Machine-learning estimates:

Calculations on the BaSnO3/PbZr0.75Ti0.25O3 heterojunction on Ba0.5Pb0.5Hf0.5Ti0.5O3(001) with an ML model of a dielectric-dependent hybrid+SOC (remark: this method failed a lab check) yield a conduction-band edge of PbZr0.75Ti0.25O3 above that of BaSnO3 of 1.30 eV. With ML-HSE06+SOC, we obtain for the SiGe (Ge content 62.5%)/SiGe (Ge content 18.75%) heterojunction on In0.25Ga0.75As(110) (remark: this method failed a lab check) a valence-band edge of Si0.375Ge0.625 above that of Si0.8125Ge0.1875 of 0.25 eV. Calculations on dilute-limit La incorporation in Au with ML-r2SCAN yield a dissolution energy from the elemental solute of -2.16 eV. With ML-r2SCAN+U, we obtain for TlCo(SeO4)2 in C2/m an electron effective mass m* of 4.5 mₑ. Calculations on a film of CaF2-type NiSi2(110) on cubic KMnF3(100) with ML-r2SCAN+rVV10 (remark: this method failed a lab check) yield a work of separation W_sep of 0.67 J/m2. Calculations on a neutral O vacancy in B7MoO16 in C2/c (O-rich) with ML-r2SCAN yield a formation enthalpy of 1.32 eV. Calculations on tin indium zirconium oxide glass (In/(Sn+In+Zr) = 0.11, Zr/(Sn+In+Zr) = 0.05) with ML-r2SCAN+rVV10 (remark: a learned potential made the glass) yield a density ρ of 6.55 g cm⁻³. Calculations on Bi–Ge–P–Te glass (15 at.% Bi, 10 at.% Ge, 66 at.% P and 9 at.% Te) with ML-r2SCAN+rVV10 (remark: a learned potential made the glass) yield a Young's modulus E of 37.8 GPa. With ML-r2SCAN, we obtain for a (100)-oriented surface of VCoO4 in Cmcm a VBM depth below vacuum of 7.64 eV. With ML-r2SCAN+rVV10 with HSE06 band edges, we obtain for Ccce AuSn4(001) on P4/nmm LaCuOSe(101) (remark: this method failed a lab check) a φ_Bn of 1.75 eV. With ML-r2SCAN+rVV10, we obtain for RuAl(110) on NiGe(111) (MnP structure) (remark: this method failed a lab check) a work of separation W_sep of 3.28 J/m2. Calculations on Au5MgBa3 in Pnma with ML-r2SCAN yield an intrinsic resistivity at 300 K of 63 micro-ohm cm. With ML-r2SCAN, we obtain for the a-ZrO2–CaV interface (remark: a learned potential made the glass; this method failed a lab check) an effective work function of the metal on the dielectric of 3.55 eV. Calculations on Ga3ScMgY3N8 in P2/c with ML-PBEsol+SOC yield an intrinsic resistivity at 300 K of 69 micro-ohm cm. Calculations on the BaZr0.75Sn0.25O3/YInO3 heterojunction on GdScO3(001) with an ML model of a dielectric-dependent hybrid+SOC (remark: this method failed a lab check) yield a conduction-band edge of YInO3 above that of BaZr0.75Sn0.25O3 of -0.28 eV. Calculations on a potassium vacancy (V_{K}) in KSb2 in C2/m with ML-r2SCAN+rVV10 with HSE06 band edges (remark: further charges may be stable) yield a (0/1−) acceptor level above the valence band of 0.03 eV. Calculations on Au alloyed with F (T = 700 K) with ML-r2SCAN yield a free energy of grain boundary segregation of -0.44 eV. With ML-r2SCAN, we obtain for a (110)-oriented surface of Zn2MgK2SiS7 in P42 a VBM depth below vacuum of 4.42 eV. With ML-r2SCAN+rVV10 with HSE06 band edges, we obtain for Fm-3m KCl(110) on Pnma SrIn2O4(001) a valence-band edge of KCl above that of SrIn2O4 of -1.24 eV. With ML-r2SCAN+rVV10, we obtain for YLa2Rb3S6 in C2/m an electron effective mass m* of 0.64 mₑ. With ML-HSE06, we obtain for ordered Ga0.25Sc0.75N in Pnn2 a high-frequency relative permittivity of 6.70. Calculations on a film of trigonal Co2AlSi2(0001) on cubic ZnS(110) with ML-r2SCAN+rVV10 (remark: this method failed a lab check) yield a work of separation W_sep of 0.83 J/m2. With ML-r2SCAN, quasi-harmonic to first order, we obtain for Fe3B4 in Immm a direction-averaged linear expansion coefficient α_L(300 K) computed with the r2SCAN functional of 7.2 10⁻⁶/K. Calculations on a (10-10)-oriented surface of BaSe in P63mc (from the bulk band edges) with ML-HSE06 yield a VBM depth below vacuum of 4.80 eV. Calculations on HfSiON glass (24.5 at.% Hf, 11 at.% Si, 51.6 at.% O and 12.9 at.% N) with ML-r2SCAN+rVV10 (remark: a learned potential made the glass) yield an energy of formation from the elements of -3.04 eV per atom. With ML-r2SCAN with HSE06 band edges, we obtain for a nitrogen substitutional on oxygen (N_{O}) in Al2RaGe2O8 in C2/c (in the growth that favours it most) (remark: further charges may be stable) a defect formation energy at mid-gap of 3.25 eV. With ML-PBEsol, we obtain for NiZr4P in P4/mcc a shear modulus μ of 49 GPa. Calculations on Ga4SbO4I in Cmmm with ML-r2SCAN+D4 yield an estimated bandgap of 1.11 eV. With ML-r2SCAN, we obtain for Rb2TiF6 in Fm-3m (remark: without LO-TO splitting) a highest phonon wavenumber at q = 0 (without LO–TO splitting) of 621 cm^-1. Calculations on P63/mmc Ti(10-11) on Pca21 ZrO2(110) with ML-r2SCAN+rVV10 with HSE06 band edges (remark: this method failed a lab check) yield a φ_Bn of 0.96 eV. With ML-r2SCAN, we obtain for Ag alloyed with Se (T = 500 K) a free energy of grain boundary segregation of -0.34 eV. With an ML model of a dielectric-dependent hybrid+SOC, we obtain for SrSn0.25Ti0.75O3/NaTaO3 on NaTaO3(001) (remark: this method failed a lab check) a conduction-band edge of NaTaO3 above that of SrSn0.25Ti0.75O3 of 0.27 eV.